Neural-network predictions for possibly hypothetical materials (not simulated directly)

Crystal  Space group  Method  Remark  Result
Ti3Ir on c-BN(110)  -  ML-r2SCAN with HSE06 band edges  this method failed a lab check  Schottky barrier height for electrons 3.25 eV
rhombohedral KSr₂Ir  R3̄m  ML-DFT-r2SCAN  -  shear modulus 6.0 GPa